Neural-network predictions for known or invented materials:

crystal & symmetry & case & functional & remark & result \\
\hline
ZnWO$_4$ (zinc tungsten oxide) & P2$_1$2$_1$2$_1$ & H at an interstitial site (H$_\text{i}$) & an ML model of the study of a defect (r²SCAN, against HSE06's band edges) & further charges may be stable & defect formation energy at mid-gap under the most favorable growth conditions -0.27 eV \\
NaBaAl$_3$Si$_5$O$_{16}$ & P$\bar{1}$ & - & ML-HSE06 & - & estimated energy gap 6.55 eV \\
KNbO$_3$–CaZr$_{0.75}$Ti$_{0.25}$O$_3$ heterointerface, coherently strained to (001)-oriented Ba$_{0.5}$Sr$_{0.5}$Sn$_{0.25}$Ti$_{0.75}$O$_3$ & - & - & an ML model of a dielectric-dependent hybrid with spin–orbit coupling & this method failed a lab check & ΔE$_v$ (KNbO$_3$ relative to CaZr$_{0.75}$Ti$_{0.25}$O$_3$) 0.37 eV \\
CdAs$_2$O$_6$ (10$\bar{1}$1)/MoSe$_2$ (0001) stack & - & - & ML-r²SCAN+rVV10 with HSE06 band edges & - & ΔE$_v$ (CdAs$_2$O$_6$ relative to MoSe$_2$) -3.65 eV \\
SiGe (59.375% Ge)–SiGe (62.5% Ge) heterointerface, coherently strained to (110)-oriented ZnS$_{0.4}$Te$_{0.6}$ & - & - & ML-HSE06 with spin–orbit coupling & this method failed a lab check & ΔE$_v$ (Si$_{0.40625}$Ge$_{0.59375}$ relative to Si$_{0.375}$Ge$_{0.625}$) -0.02 eV \\
AgTl(SeO$_4$)$_2$ & C2/m & - & ML-r²SCAN+U & - & effective hole mass 4.5 mₑ \\
Mo (110) deposited on FeB-type HfSi (210) & - & - & ML-r²SCAN+rVV10 & this method failed a lab check & ideal work of separation 4.09 J m-2 \\
non-crystalline W$_{18.7}$Ti$_{8.4}$O$_{72.9}$ & - & - & ML-r²SCAN+rVV10 & a learned potential made the glass & tensile modulus 46.8 GPa \\
TaNi$_2$/BP (001) contact & - & - & ML-r2SCAN & - & γ$_{int}$ 1.31 J m-2 \\
Au$_3$Sn$_2$Sb$_2$ (gold tin antimonide) & C2/m & (310) surface plane & ML-r²SCAN+rVV10 & - & surface energy γ 0.67 J m-2 \\
Ba-Au-Zn compound Ba$_2$AuZn$_3$ & R$\bar{3}$m & (10$\bar{1}$4) surface plane & ML-r2SCAN & - & vacuum work function 2.37 eV \\
MgMoO$_4$ (magnesium molybdenum oxide) & Cmcm & at 300 K & ML-r2SCAN & - & isotopically pure lattice thermal conductivity 8.5 W/(m K) \\
FeNbN (iron niobium nitride) & P4/nmm & neutral Nb vacancy (VNb), Nb-rich & ML-r2SCAN & - & formation enthalpy 2.51 eV \\
Na$_2$Bi(CO$_3$)(PO$_4$) & P2$_1$/m & - & ML-r2SCAN & - & formation energy per atom -1.99 eV per atom \\
amorphous Al59Y32Hf9 oxide & - & - & ML-r2SCAN & a learned potential made the glass & static k value 12.8 \\
CsBeBr$_3$ (cesium beryllium bromide) & P1 & - & ML-r²SCAN+rVV10 & - & effective hole mass 4.4 mₑ \\
I-42d CdSnP2(101) on P-4m2 InGaP2(100) [zincblende (110)] & - & - & ML-r²SCAN+rVV10 with HSE06 band edges & - & ΔE$_v$ (CdSnP$_2$ relative to InGaP$_2$) 0.15 eV \\
MgZn$_3$O$_4$ (magnesium zinc oxide) & Cm & Al on the Zn site (AlZn) & ML-HSE06 & further charges may be stable & donor level (+/0) above E$_v$ 3.06 eV \\
non-crystalline AsTeS (atomic ratio As:Te:S = 45:31:24) & - & - & ML-r²SCAN+D3 & a learned potential made the glass & estimated band gap excluding tail states 1.29 eV \\
RbCuZnTe2 & I-4m2 & - & ML-r²SCAN+rVV10 & - & compression modulus 31.3 GPa \\
In$_{0.125}$Al$_{0.25}$Ga$_{0.625}$As$_{0.5625}$Sb$_{0.4375}$–InAlAs (56.25% In) heterointerface, coherently strained to (001)-oriented AlP & - & - & ML-HSE06 with spin–orbit coupling & this method failed a lab check & ΔE$_v$ (In$_{0.125}$Al$_{0.25}$Ga$_{0.625}$As$_{0.5625}$Sb$_{0.4375}$ relative to In$_{0.5625}$Al$_{0.4375}$As) 0.63 eV \\
Mg$_2$YAgF$_8$ (magnesium yttrium silver fluoride) & P4/mmm & - & ML-HSE06 & - & estimated energy gap 4.94 eV \\
a-Nd$_{0.8}$Ba$_{0.2}$O$_{1.8}$/4H-SiC gate stack & - & - & ML-r²SCAN with hybrid band edges & a learned potential made the glass; this method failed a lab check; 4f levels left out & conduction-edge offset (Nd$_{0.8}$Ba$_{0.2}$O$_{1.8}$ minus 4H-SiC) -0.12 eV \\
YZr$_2$O$_6$ (yttrium zirconium oxide) & P$\bar{3}$1m & - & ML-r2SCAN & - & modulus of elasticity in shear 55 GPa \\